HgxZn1−xS (x = 0.375)/InxGa1−xAs (x = 0.125), pseudomorphic on GaAs(001) / ML-HSE06 + spin-orbit coupling (remark: this method failed a lab check) / CBM of the second layer relative to the first layer 0.36 eV
Al0.625Ga0.375As0.875P0.125/Al0.0625Ga0.9375As0.75Sb0.25 on Ge0.9375Sn0.0625(001) / ML-HSE06 + spin-orbit coupling (remark: this method failed a lab check) / CBM of the second layer relative to the first layer -0.16 eV
InAs/Zn0.5Cd0.5Se0.6875Te0.3125, pseudomorphic on In0.8125Al0.1875As(001) / ML-HSE06 + spin-orbit coupling (remark: this method failed a lab check) / CBM of the second layer relative to the first layer 0.62 eV
InAs/InxAl1−xAs (x = 0.125), pseudomorphic on GaAs(001) / ML-HSE06 + spin-orbit coupling (remark: this method failed a lab check) / CBM of the second layer relative to the first layer 0.81 eV
InxGa1−xP (x = 0.5)/ZnS0.3125Se0.4375Te0.25, pseudomorphic on InP(001) / ML-HSE06 + spin-orbit coupling (remark: this method failed a lab check) / CBM of the second layer relative to the first layer 0.16 eV
In0.125Ga0.875As0.5P0.5/GaAs1−xSbx (x = 0.5), pseudomorphic on Al0.875Ga0.125As(001) / ML-HSE06 + spin-orbit coupling (remark: this method failed a lab check) / CBM of the second layer relative to the first layer 0.05 eV
In0.0625Ga0.9375As0.125Sb0.875/HgxZn1−xSe (x = 0.125), pseudomorphic on InAs(001) / ML-HSE06 + spin-orbit coupling (remark: this method failed a lab check) / CBM of the second layer relative to the first layer -0.26 eV
In0.1875Al0.8125As/In0.25Al0.0625Ga0.6875As on GaAs(001) / ML-HSE06 + spin-orbit coupling (remark: this method failed a lab check) / CBM of the second layer relative to the first layer -0.34 eV
In0.625Al0.3125Ga0.0625P/GaP, pseudomorphic on Si0.21875Ge0.78125(001) / ML-HSE06 + spin-orbit coupling (remark: this method failed a lab check) / CBM of the second layer relative to the first layer -0.26 eV
InxGa1−xAs (x = 0.125)/Al0.5Ga0.5As0.9375P0.0625, pseudomorphic on GaAs(001) / ML-HSE06 + spin-orbit coupling (remark: this method failed a lab check) / CBM of the second layer relative to the first layer 0.49 eV
HgxZn1−xTe (x = 0.375)/Cd0.25Mg0.75S0.3125Se0.6875, pseudomorphic on InP(001) / ML-HSE06 + spin-orbit coupling (remark: this method failed a lab check) / CBM of the second layer relative to the first layer 0.12 eV
Al0.375Ga0.625N/In0.0625Al0.9375N on GaN(0001) / ML-HSE06 + spin-orbit coupling (remark: this method failed a lab check) / CBM of the second layer relative to the first layer 0.55 eV
In0.25Al0.4375Ga0.3125N/AlN, pseudomorphic on Al0.1875Ga0.8125N(0001) / ML-HSE06 + spin-orbit coupling (remark: this method failed a lab check) / CBM of the second layer relative to the first layer 1.59 eV
Al0.6875Ga0.3125As0.5P0.5/AlxGa1−xAs (x = 0.75), pseudomorphic on GaP(110) / ML-HSE06 + spin-orbit coupling (remark: this method failed a lab check) / CBM of the second layer relative to the first layer -0.06 eV
Si1−xGex (x = 0.03125)/Si0.125Ge0.84375Sn0.03125, pseudomorphic on Si(001) / ML-HSE06 + spin-orbit coupling (remark: this method failed a lab check) / CBM of the second layer relative to the first layer 0.30 eV
In0.4375Ga0.5625P/GaAs0.5P0.5 on GaAs(001) / ML-HSE06 + spin-orbit coupling (remark: this method failed a lab check) / CBM of the second layer relative to the first layer 0.07 eV
AlSb/Al0.875Ga0.125Sb on InP(001) / ML-HSE06 + spin-orbit coupling (remark: this method failed a lab check) / CBM of the second layer relative to the first layer 0.00 eV
In0.5625Ga0.4375As/In0.6875Ga0.3125As0.1875P0.8125 on GaSb(001) / ML-HSE06 + spin-orbit coupling (remark: this method failed a lab check) / CBM of the second layer relative to the first layer 0.34 eV
InAs1−xPx (x = 0.4375)/AlSb, pseudomorphic on In0.25Al0.75Sb(001) / ML-HSE06 + spin-orbit coupling (remark: this method failed a lab check) / CBM of the second layer relative to the first layer 1.25 eV
InxGa1−xAs (x = 0.75)/AlAs, pseudomorphic on InP(001) / ML-HSE06 + spin-orbit coupling (remark: this method failed a lab check) / CBM of the second layer relative to the first layer 0.74 eV
GaP/AlAs1−xPx (x = 0.25), pseudomorphic on AlP(001) / ML-HSE06 + spin-orbit coupling (remark: this method failed a lab check) / CBM of the second layer relative to the first layer -0.48 eV
InxGa1−xAs (x = 0.875)/In0.25Al0.75As0.375Sb0.625, pseudomorphic on InAs(110) / ML-HSE06 + spin-orbit coupling (remark: this method failed a lab check) / CBM of the second layer relative to the first layer 1.32 eV
Si/Si0.65625Ge0.25Sn0.09375, pseudomorphic on Si(001) / ML-HSE06 + spin-orbit coupling (remark: this method failed a lab check) / CBM of the second layer relative to the first layer 0.05 eV
CdTe/Hg0.3125Cd0.6875Se0.125Te0.875, pseudomorphic on CdS0.1875Te0.8125(001) / ML-HSE06 + spin-orbit coupling (remark: this method failed a lab check) / CBM of the second layer relative to the first layer -0.53 eV